Formula, Space group, System, Theory, Formation energy of a close antisite pair [eV]
Sc3Al2Co6Sn3Rh12, F-43m, "Sc and Sn on each other's sites, charge: 0", ML-DFT (r2SCAN), 0.21
SrSnVF6, P-31c, "Sn and V on each other's sites, charge: 0", ML-r2SCAN+U, 1.09
Rb4NpO5, I4, "Rb–Np antisite pair, charge: 0", ML-r2SCAN+rVV10, 4.19
Co3Si, C2/m, "Co and Si on each other's sites, charge: 0", ML-DFT (r2SCAN), 0.15
Sr2Pd2Fe, C2/c, "Fe–Pd antisite pair, charge: 0", ML-DFT (r2SCAN), 0.70
Tb2Ir2Pb, P4/mbm, "Pb–Ir antisite pair, charge: 0", ML-DFT (r2SCAN), 1.54
LaPdIn, P-62m, "In–Pd antisite pair, charge: 0", ML-DFT (r2SCAN), 1.03
Tm6Ni16Si7, Fm-3m, "Ni–Tm antisite pair, charge: 0", ML-DFT (r2SCAN), 2.76
LaSb3, Pm-3m, "Sb and La on each other's sites, charge: 0", ML-DFT (r2SCAN), 1.85
nickel ferrite (NiFe2O4), C2/m, "Ni–Fe antisite pair, charge: 0", ML-r2SCAN+U, 0.37
Sr2ScGaS5, Cmc2_1, "Sr–Sc antisite pair, charge: 0", ML-DFT (r2SCAN), 1.77
Ni5Nb3, Cmmm, "Nb and Ni on each other's sites, charge: 0", ML-DFT (r2SCAN), 1.17
FeTi2S4, C2/m, "Fe–Ti antisite pair, charge: 0", ML-DFT (r2SCAN), 0.79
MgPd4Au3, I4/mmm, "Pd–Mg antisite pair, charge: 0", ML-DFT (r2SCAN), 0.74
Fe2NiBAs, C222, "Fe–As antisite pair, charge: 0", ML-DFT (r2SCAN), 2.71
Cr4TiSe8, P-3m1, "Ti–Se antisite pair, charge: 0", ML-r2SCAN+rVV10, 5.39
Hf3Ta2Si3, P63/mcm, "Si and Hf on each other's sites, charge: 0", ML-DFT (r2SCAN), 4.68
Nb3Zn2W3S12, P6322, "Zn and Nb on each other's sites, charge: 0", ML-DFT (r2SCAN), 2.97
CuAuGa, I4/mmm, "Au–Cu antisite pair, charge: 0", ML-DFT (r2SCAN), 0.31
Lu5AlGaTe2, P6_3/mmc, "Ga–Te antisite pair, charge: 0", ML-DFT (r2SCAN), 1.09
KNaVSbO6, P-1, "Sb–V antisite pair, charge: 0", ML-DFT (r2SCAN), 1.61
Ag2SiS3, Cmc2_1, "Ag–Si antisite pair, charge: 0", ML-DFT (r2SCAN), 2.71
CaRh2Se2, I4/mmm, "Rh–Se antisite pair, charge: 0", ML-DFT (r2SCAN), 2.92
Co3Sc2, Pnma, "Co and Sc on each other's sites, charge: 0", ML-DFT (r2SCAN), 1.88
Mg2As2Se6, R-3, "As–Se antisite pair, charge: 0", ML-r2SCAN+rVV10, 2.62
K2CaYbP2, P-4m2, "P–Ca antisite pair, charge: 0", ML-r2SCAN+rVV10, 3.44
TaMn4CrBi2Pd7, P-3m1, "Ta–Cr antisite pair, charge: 0", ML-DFT (r2SCAN), 0.12
Mg5TiO6, P-3m1, "Mg–O antisite pair, charge: 0", ML-DFT (r2SCAN), 9.27
BaAu2Al9, P6/mmm, "Al–Au antisite pair, charge: 0", ML-DFT (r2SCAN), 1.21
Sm8Pd7BiSb16, I-4m2, "Pd and Sb on each other's sites, charge: 0", ML-DFT (r2SCAN), 1.72
MnIr2Se4, Fd-3m, "Mn–Ir antisite pair, charge: 0", ML-DFT (r2SCAN), 1.34
YB, R-3m, "Y–B antisite pair, charge: 0", ML-DFT (r2SCAN), 6.10